Values estimated by a neural network for possibly hypothetical materials (not calculations)

We ran ML-r2SCAN+rVV10 on Sn23Al6.7In5.7O64.6 glass (remark: a learned potential made the glass) and found that its density is 6.18 g/cm³.

We ran ML-r2SCAN+rVV10 on amorphous P80Ca20 oxide (remark: a learned potential made the glass) and found that its density is 2.67 g/cm³.

When Co0.84Al0.13Hf0.03 glass is calculated with ML-DFT (r2SCAN) (remark: a learned potential made the glass), the density is 8.41 g/cm³.

We ran ML-r2SCAN+rVV10 on S0.39Se0.38As0.23 glass (remark: a learned potential made the glass) and found that its density is 3.49 g/cm³.

When S0.54Se0.28As0.18 glass is calculated with ML-r2SCAN+rVV10 (remark: a learned potential made the glass), the density is 3.11 g/cm³.

When Zr0.47Ni0.37P0.1Ti0.06 glass is calculated with ML-DFT (r2SCAN) (remark: a learned potential made the glass), the density is 7.00 g/cm³.

We ran ML-r2SCAN+rVV10 on amorphous Hf33Zn33Si21Al13 oxynitride with 9% N (remark: a learned potential made the glass) and found that its density is 6.15 g/cm³.

We ran ML-r2SCAN+rVV10 on Ge0.84Nb0.08Si0.08Ox glass (remark: a learned potential made the glass) and found that its density is 3.53 g/cm³.

We ran ML-r2SCAN+rVV10 on indium gallium tin oxide glass (Ga/(In+Ga+Sn) = 0.31, Sn/(In+Ga+Sn) = 0.09) (remark: a learned potential made the glass) and found that its density is 6.42 g/cm³.

When Fe0.85Zr0.08B0.07 glass is calculated with ML-DFT (r2SCAN) (remark: a learned potential made the glass), the density is 7.46 g/cm³.

When zirconium strontium oxynitride glass (Zr0.86Sr0.14O1.307N0.369) is calculated with ML-r2SCAN+rVV10 (remark: a learned potential made the glass), the density is 5.32 g/cm³.

We ran ML-r2SCAN+rVV10 on amorphous Zn48W29Si23 oxide (remark: a learned potential made the glass) and found that its density is 5.07 g/cm³.

We ran ML-r2SCAN+rVV10 on amorphous Hf50Mo26Ba13La11 oxide (remark: a learned potential made the glass) and found that its density is 7.13 g/cm³.

When amorphous Fe65P24Hf11 is calculated with ML-DFT (r2SCAN) (remark: a learned potential made the glass), the density is 8.22 g/cm³.

When aluminum strontium oxynitride glass (Al0.87Sr0.13O0.873N0.374) is calculated with ML-r2SCAN+rVV10 (remark: a learned potential made the glass), the density is 3.32 g/cm³.

When tantalum hafnium strontium oxynitride glass (Ta0.42Hf0.4Sr0.18O0.891N0.759) is calculated with ML-r2SCAN+rVV10 (remark: a learned potential made the glass), the density is 8.53 g/cm³.

We ran ML-r2SCAN+rVV10 on silicon lanthanum aluminum oxynitride glass (Si0.83La0.1Al0.07O0.766N0.766) (remark: a learned potential made the glass) and found that its density is 3.26 g/cm³.

We ran ML-r2SCAN+rVV10 on W0.37In0.36Zn0.23Sn0.04O1.96 glass (remark: a learned potential made the glass) and found that its density is 6.56 g/cm³.

We ran ML-r2SCAN+rVV10 on amorphous Mg48Si39Ni13 oxide (remark: a learned potential made the glass) and found that its density is 3.02 g/cm³.

We ran ML-DFT (r2SCAN) on Ti0.62B0.38 glass (remark: a learned potential made the glass) and found that its density is 4.49 g/cm³.

When Co0.56Fe0.27Ta0.11Al0.06 glass is calculated with ML-DFT (r2SCAN) (remark: a learned potential made the glass), the density is 9.55 g/cm³.

When amorphous Ag61Ba21Nb12Ge6 oxide is calculated with ML-r2SCAN+rVV10 (remark: a learned potential made the glass), the density is 6.48 g/cm³.

We ran ML-DFT (r2SCAN) on Fe0.66Ni0.16Bi0.11B0.07 glass (remark: a learned potential made the glass) and found that its density is 8.45 g/cm³.

We ran ML-r2SCAN+rVV10 on amorphous B oxynitride with 67% N (remark: a learned potential made the glass) and found that its density is 2.26 g/cm³.